According to ML-r²SCAN+rVV10, Ti(0001) on WO3(001) (monoclinic tungsten trioxide structure) (remark: this method failed a lab check) has a work of separation W$_{sep}$ of 3.97 J m⁻².
According to ML-DFT (r2SCAN), a ZrZn contact on CdZnTe$_{2}$(110) has an interface energy per unit area of 0.49 J m⁻².
According to ML-r²SCAN+rVV10 with HSE06 band edges, a Ca$_{2}$Sn(100) [Pnma]/BaSrTi$_{2}$O$_{6}$(110) [I4mm] [perovskite (100)] stack has a valence band step from BaSrTi$_{2}$O$_{6}$ to Ca$_{2}$Sn of 3.60 eV.
At the ML-HSEsol level, CuCdGaS3 (space group Cm) shows an estimated bandgap energy of 1.43 eV.
At the ML-DFT (r2SCAN) level, a neutral oxygen vacancy defect in B2 Cs2 Li1 Nd1 O6 (space group Pbcm, no. 57) (O-rich) shows a defect formation energy of 6.30 eV.
At the ML-hybrid DFT (HSE06) level, ordered Hf$_{0.2}$Ti$_{0.8}$N (space group C2/m, no. 12) shows an estimated bandgap energy of 0.00 eV.
According to ML-r²SCAN+rVV10, Cl1 H1 Hf1 S1 (space group P1, no. 1) has an electron effective mass m* of 1.25 m₀.
According to ML-r²SCAN+rVV10, Sb6 Se1 (space group C222, no. 21) has a B$_{0}$ of 34.2 GPa.
According to ML-DFT (r2SCAN), the (101) surface of Nd6Ta3F2 (space group C2/m) has a surface energy γ of 0.99 J m⁻².
According to ML-hybrid DFT (HSE06), selenium incorporated on the antimony sublattice in half-Heusler TbPtSb (remark: further charges may be stable; 4f levels left out) has a (+1/0) CTL above the VBM of 0.77 eV.
At the ML-DFT (r2SCAN) level, lanthanum pyrosilicate (space group P2$_{1}$/m, no. 11) shows an electron effective mass m* of 9.9 m₀.
According to an ML model of a learned potential, melt-quenched amorphous Si$_{28.1}$Ti$_{3.3}$Ta$_{1.7}$O$_{66.9}$ has a mass density ρ$_{m}$ of 2.49 g/cm³.
According to ML-hybrid DFT (HSE06), silicon incorporated on the gallium sublattice in Al2 Ga1 P3 (space group Cc, no. 9) (remark: further charges may be stable) has a (+1/0) CTL above the VBM of 2.25 eV.
According to ML-r²SCAN+rVV10, the Cr(110)–BP(110) interface (remark: this method failed a lab check) has a work of separation W$_{sep}$ of 3.42 J m⁻².
At the ML-r²SCAN+rVV10 with HSE06 band edges level, a film of Be(0001) [P6$_{3}$/mmc] on La$_{2}$SiO$_{5}$(100) [P2$_{1}$/c] (remark: this method failed a lab check) shows a Φ$_{Bn}$ of 3.12 eV.
According to ML-r²SCAN+rVV10 with HSE06 band edges, cobalt incorporated on the magnesium sublattice in Ag1 In1 Mg2 Se4 (space group Cm, no. 8) (remark: further charges may be stable) has a (0/−1) CTL above the VBM of 1.31 eV.
At the ML-r²SCAN with HSE06 band edges level, a PdZn contact on diamond(100) (remark: this method failed a lab check) shows a Φ$_{Bn}$ of 4.56 eV.
According to ML-r²SCAN+rVV10, melt-quenched amorphous La$_{21.8}$Hf$_{12.1}$Zr$_{5.1}$O$_{48.8}$N$_{12.2}$ (remark: a learned potential made the glass) has a Young's modulus of elasticity of 98 GPa.
At the ML-DFT (r2SCAN) level, Ge2 La1 Se6 Tl1 (space group P2$_{1}$/c, no. 14) shows an estimated bandgap energy of 1.79 eV.
According to ML-r²SCAN with HSE06 band edges, nickel incorporated on the zinc sublattice in ordered ZnSe$_{0.25}$S$_{0.75}$ (space group P$\bar{4}$3m, no. 215) (remark: further charges may be stable) has a (0/−1) CTL above the VBM of 2.19 eV.
According to ML-r²SCAN+rVV10, single-layer MoSSe (S side down) supported on HfTe$_{2}$ has an unrelaxed W$_{sep}$ of 0.26 J m⁻².
According to ML-DFT (r2SCAN), Cs5 K1 O7 Ti2 (space group P2$_{1}$, no. 4) (temperature: 300) has a lattice contribution to the thermal conductivity at 300 K (directional average, single isotope per element, r2SCAN + BTE) of 0.49 W/m·K.
According to ML-hybrid DFT (HSE06), N on O's site in Cs2C2O4 (space group P21/c) (remark: further charges may be stable) has a (0/−1) CTL above the VBM of 3.15 eV.
At the ML-DFT (r2SCAN) level, Ag4 Au1 Ni2 Pd5 (space group P4/mmm, no. 123) shows an E$_{form}$ of -0.03 eV/atom.